Properties predicted by machine learning for real and hypothetical materials (not calculations):

crystal & theory & remark & unrelaxed work of separation [J/m2] \\
\hline
BaCo/a-Al2O3 stack & ML-r2SCAN meta-GGA & a learned potential made the glass & 1.94 \\
AgTi/a-ZrO2 stack & ML-r2SCAN meta-GGA & a learned potential made the glass & 2.54 \\
largely disordered LaNi on amorphous HfO2 & ML-r2SCAN meta-GGA & a learned potential made the glass & 3.40 \\
crystalline W3Hf/a-HfO2 stack, interfacial oxygen 4.5 nm⁻² & ML-r2SCAN meta-GGA & a learned potential made the glass & 3.59 \\
Au3Pt/a-SiO2 stack & ML-r2SCAN meta-GGA & a learned potential made the glass & 0.11 \\
MnRu/a-Al2O3 stack & ML-r2SCAN meta-GGA & a learned potential made the glass & 1.65 \\
AlMo/a-Al2O3 stack, interfacial oxygen 7 nm⁻² & ML-r2SCAN meta-GGA & a learned potential made the glass & 2.38 \\
crystalline SnHfN2/a-SiO2 stack & ML-r2SCAN meta-GGA & a learned potential made the glass & 0.63 \\
crystalline Ta3ScN4/a-Al2O3 stack & ML-r2SCAN meta-GGA & a learned potential made the glass & 1.23 \\
TaBe/a-Al2O3 stack & ML-r2SCAN meta-GGA & a learned potential made the glass & 2.83 \\
crystalline TaWN2/a-HfO2 stack & ML-r2SCAN meta-GGA & a learned potential made the glass & 1.36 \\
crystalline ZrRu/a-HfSiO4 stack & ML-r2SCAN meta-GGA & a learned potential made the glass & 2.65 \\
Bi3Co/a-HfO2 stack & ML-r2SCAN meta-GGA & a learned potential made the glass & 0.18 \\
AgCo on amorphous Al2O3 & ML-r2SCAN meta-GGA & a learned potential made the glass & 0.50 \\
RuW on amorphous ZrO2 with 2 O/nm² between them & ML-r2SCAN meta-GGA & a learned potential made the glass & 3.00 \\
HfSr on amorphous HfSiO4 & ML-r2SCAN meta-GGA & a learned potential made the glass & 2.47 \\